A fitted model's guesses for materials that may not exist (not simulated directly)

| Crystal | Space group | Case | Functional | Valence band maximum below the vacuum level [eV] |
|---|---|---|---|---|
| Bi3Sr3RbK2 | C2 | (100) surface plane, from the bulk band edges | ML-r²SCAN | 2.47 |
| MoSnTiO7 | P21/c | (10-1) surface plane, from the bulk band edges | ML-HSE | 9.31 |
| Ag2Mg2Ca3As4 | P-3m1 | (10-12) surface plane, from the bulk band edges | ML-r²SCAN | 3.44 |
| Ge9H7NaO7 | P-1 | (1-10) surface plane, from the bulk band edges | ML-r²SCAN+rVV10 | 5.08 |
| BaTeO3 | P21/c | (100) surface plane, from the bulk band edges | ML-r²SCAN | 5.42 |
| Co2TlCsO7 | Fd-3m | (311) surface plane, from the bulk band edges | ML-r²SCAN | 5.75 |
| Y2GeTe4 | C2/m | (100) surface, from the bulk band edges | ML-HSE | 5.17 |
| Pd2SnO3F6 | Pm | (001) surface plane, from the bulk band edges | ML-r²SCAN | 9.12 |